Estimated by a model fitted to DFT

Calculations on Fd-3m LaRh2(111) on R-3m Ca2Pt3O8(0001) with estimated r²SCAN+rVV10 (remark: this method failed a lab check: work of separation) yield a work of separation of 2.32 J/m². With estimated r²SCAN+rVV10, we obtain for Pm-3m HfRu(110) on Cmcm YSi(010) a work of separation of 2.3 J/m². Calculations on a film of SrRuO3(100) on Nb4AlC3(0001) with estimated r²SCAN+rVV10 yield a work of separation of 3.45 J/m². With estimated r²SCAN+rVV10, we obtain for a film of MoP(10-10) on PtP2(110) (remark: this method failed a lab check: work of separation) a work of separation of 1.85 J/m². With estimated r²SCAN+rVV10, we obtain for a film of ThIr5(10-10) on Tm(10-11) a work of separation of 4.88 J/m². With estimated r²SCAN+rVV10, we obtain for a film of CaGeN2(001) on PdS2(001) a work of separation of 1.46 J/m². Calculations on W(110) on a C49-type TiSi2(010) substrate with estimated r²SCAN+rVV10 (remark: this method has passed no lab check, and failed one on pairs that react) yield a work of separation of 5.18 J/m². Calculations on a film of LaPd3(111) on Ta2GaC(0001) with estimated r²SCAN+rVV10 yield a work of separation of 3.91 J/m². With estimated r²SCAN+rVV10, we obtain for a film of Na(100) on hexagonal NbN(10-10) a work of separation of 1.25 J/m². With estimated r²SCAN+rVV10, we obtain for Pnma SrY2O4(001) on R3m GeTe(11-20) a work of separation of 0.8 J/m². With estimated r²SCAN+rVV10, we obtain for a film of Pd16S7(110) on Ti2GaN(0001) a work of separation of 4.69 J/m². With estimated r²SCAN+rVV10, we obtain for a film of PtF4(100) on Nb2O5(100) a work of separation of 1.21 J/m². Calculations on a film of La2O2S(0001) on MgO2H2(0001) with estimated r²SCAN+rVV10 yield a work of separation of 0.72 J/m². Calculations on a film of Ti(10-11) on 4H SiC(10-10) with estimated r²SCAN+rVV10 (remark: this method failed a lab check: work of separation) yield a work of separation of 4.87 J/m². With estimated r²SCAN+rVV10, we obtain for a film of La2BiO2(103) on Ta2Si(101) a work of separation of 1.91 J/m². Calculations on a film of TaB2(10-11) on Zr5Al3C(10-11) with estimated r²SCAN+rVV10 yield a work of separation of 2.96 J/m². Calculations on a film of Ni(110) on TaIr3(110) with estimated r²SCAN+rVV10 yield a work of separation of 4.23 J/m². Calculations on Al(001) on a RuB2(110) substrate with estimated r²SCAN+rVV10 (remark: this method has passed no lab check, and failed one on pairs that react) yield a work of separation of 2.94 J/m². With estimated r²SCAN+rVV10, we obtain for P-6m2 TaN(10-11) on I-42d AgGaS2(101) (remark: this method failed a lab check: work of separation) a work of separation of 2.76 J/m². With estimated r²SCAN+rVV10, we obtain for a film of PtGe(101) on cubic C(111) (remark: this method failed a lab check: work of separation) a work of separation of 3.99 J/m². With estimated r²SCAN+rVV10, we obtain for a film of Rb2PbCl6(110) on InGaAs2(100) [zincblende (110)] a work of separation of 0.78 J/m². Calculations on P63/m Si3N4(0001) on Fm-3m CdF2(111) with estimated r²SCAN+rVV10 yield a work of separation of 2.68 J/m². Calculations on P4/nmm InBi(001) on P4/mbm Nb3B2(110) with estimated r²SCAN+rVV10 yield a work of separation of 2.48 J/m². With estimated r²SCAN+rVV10, we obtain for a film of HfMo2(110) on NdGa2(0001) a work of separation of 3.71 J/m². Calculations on Ce(111) on a C54-type TiSi2(010) substrate with estimated r²SCAN+rVV10 (remark: this method has passed no lab check, and failed one on pairs that react) yield a work of separation of 2.94 J/m². Calculations on a film of ZrB2(0001) on Ag(111) with estimated r²SCAN+rVV10 yield a work of separation of 3.07 J/m². Calculations on a film of W2B(101) on TaN(10-10) [P-6m2] with estimated r²SCAN+rVV10 yield a work of separation of 3.7 J/m². With estimated r²SCAN+rVV10, we obtain for Pmmn Cu3Al(021) on I4/mcm Hf2Ge(101) a work of separation of 3.26 J/m². Calculations on P21/m MoTe2(001) on Fm-3m PbTe(110) with estimated r²SCAN+rVV10 (remark: this method failed a lab check: work of separation) yield a work of separation of 0.38 J/m². Calculations on a film of Fe2B(001) on YCo5(10-10) with estimated r²SCAN+rVV10 yield a work of separation of 4.47 J/m². With estimated r²SCAN+rVV10, we obtain for Pm-3m KMgH3(110) on Cmc21 HfGeTe4(010) a work of separation of 0.48 J/m². With estimated r²SCAN+rVV10, we obtain for a film of VP(10-10) on Ge(100) (remark: this method failed a lab check: work of separation) a work of separation of 1.76 J/m².